Neural-network predictions for possibly hypothetical materials (not calculations).

With ML-HSE06 with spin-orbit coupling where it matters, averaged at 300 K, over all directions, we obtain for monoclinic Tl2HfTe3 [No. 11] an average hole effective mass (HSE06) of 0.252 m0.
With ML-r2SCAN meta-GGA, we obtain for tetragonal SrAlNbO5 [No. 82] a high-frequency dielectric constant ε∞ of 3.82.
With an ML model of a dielectric-dependent hybrid with spin–orbit coupling, we obtain for β-Al0.25Ga1.75O3/β-Ga2O3 on β-In0.25Ga1.75O3(010) (remark: this method failed a lab check) a barrier height for holes going from β-Al0.25Ga1.75O3 to β-Ga2O3 of 0.03 eV.
Calculations on Mg on Ga's site in GaAlSb2 [P-4m2] (in the growth that favours it most) with ML-r2SCAN+rVV10 with HSE06 band edges (remark: further charges may be stable) yield a formation energy (EF = Eg/2) of 0.32 eV.
With ML-r2SCAN with HSE06's shift, we obtain for Si0.5Zr0.37Hf0.13O2 glass (remark: a learned potential made the glass; this method failed a lab check) a predicted Tauc band gap of 5.64 eV.
Calculations on CsMo3N6 [R-3] with ML-r2SCAN meta-GGA yield a modulus of elasticity in shear of 23.7 GPa.
With ML-r2SCAN meta-GGA, we obtain for a (102)-oriented tetragonal Hf2WAl surface [No. 123] an E_vac − EF of 4.48 eV.
With ML-r2SCAN meta-GGA, we obtain for a (210)-oriented orthorhombic HfRhAs surface [No. 62] a CH3 adsorption energy (r2SCAN) of 0.30 eV.
Calculations on Al on AlAs(001) with ML-r2SCAN meta-GGA yield an interface energy per unit area of 1.00 J m⁻².
Calculations on the LaYO3/Ba0.5Sr0.5Zr0.75Sn0.25O3 heterojunction, coherently strained to (001)-oriented LaYO3 with an ML model of a dielectric-dependent hybrid with spin–orbit coupling (remark: this method failed a lab check) yield a barrier height for electrons going from LaYO3 to Ba0.5Sr0.5Zr0.75Sn0.25O3 of -1.45 eV.
With ML-HSE06 hybrid DFT, we obtain for a (0001)-oriented trigonal SiGe2Se6 surface [No. 164] (from the bulk band edges) an ionization potential (IP) of 6.05 eV.
Calculations on SiAlZrOxNy glass (Si:Al:Zr = 70:22:8, O:N = 94:6) with ML-r2SCAN+rVV10 (remark: a learned potential made the glass) yield a formation energy E_f of -2.91 eV per atom.
Calculations on the LiAuBr4 homobilayer with ML-r2SCAN+rVV10 (remark: this method failed a lab check) yield an interlayer separation energy of 0.226 J m⁻².
With ML-r2SCAN meta-GGA, we obtain for a (120)-oriented monoclinic BaSb2O4 surface [No. 3] an ionization potential (IP) of 5.03 eV.
Calculations on a film of amorphous Al0.9Mg0.1O1.45 on 4H-SiC with ML-r2SCAN with hybrid band edges (remark: a learned potential made the glass; this method failed a lab check) yield a conduction band discontinuity (barrier for electrons) of 0.89 eV.
With ML-r2SCAN meta-GGA, we obtain for tetragonal BaSr2Sc18Ru3 [No. 139] a plasma frequency of 1.46 eV.
With ML-HSE06 hybrid DFT, we obtain for a missing H atom in rhombohedral CsK2Mg3H9 [No. 166] (remark: further charges may be stable) a (0/1−) charge transition level above the VBM of 3.76 eV.
Calculations on Ge6Se29Te65 glass with ML-r2SCAN+rVV10 (remark: a learned potential made the glass) yield a Young's modulus of 17.8 GPa.
Calculations on orthorhombic Ba14CaPt3S12 [No. 71] with ML-r2SCAN and r2SCAN+rVV10 yield a static εr of 14.3.
With ML-HSE06 hybrid DFT, we obtain for Li on the Cd site in tetragonal Li2CdSiS4 [No. 121] (remark: further charges may be stable) a (0/1−) charge transition level above the VBM of 0.62 eV.
Calculations on triclinic Ba4CaHfSiN6 [No. 2] (at 300 K) with ML-r2SCAN meta-GGA yield a kL (no isotope scattering) of 1.62 W/(m K).
Calculations on monoclinic PbZn16Si7O40 [No. 8] with ML-PBE0 yield a predicted VBM–CBM gap of 4.39 eV.
Calculations on a (111)-oriented tetragonal NbV3Pd12 surface [No. 123] with ML-DFT (PBEsol) yield a specific surface energy of 2.06 J m⁻².
With ML-r2SCAN+rVV10, we obtain for cubic Cd3BeO4 [No. 215] a modulus of elasticity in shear of 27.9 GPa.
With ML-r2SCAN, averaged at 300 K, over all directions, we obtain for cubic Mg26CdS27 [No. 216] an avg. mh* of 2.29 m0.
Calculations on a (001)-oriented monoclinic Ag2MgZrO4 surface [No. 10] with ML-RPBE yield a N adsorption energy (RPBE) of 2.66 eV.
With ML-r2SCAN+rVV10, we obtain for a (100)-oriented monoclinic Na5SnP3 surface [No. 14] an ionization potential (IP) of 3.17 eV.
With ML-r2SCAN+U, we obtain for MnAsO4 [C2/c] a B0 of 77 GPa.
Calculations on Co in hcp Co at 750 K with ML-r2SCAN meta-GGA yield a GB segregation free energy of -0.10 eV.
Calculations on a (101)-oriented tetragonal BaCaAg surface [No. 107] with ML-r2SCAN meta-GGA yield a specific surface energy of 0.47 J m⁻².
With ML-r2SCAN meta-GGA, we obtain for a (210)-oriented cubic HgBe3S4 surface [No. 215] (from the bulk band edges) an ionization potential (IP) of 6.29 eV.
Calculations on orthorhombic GaGeAs [No. 31] with ML-r2SCAN+rVV10 yield a predicted VBM–CBM gap of 0.61 eV.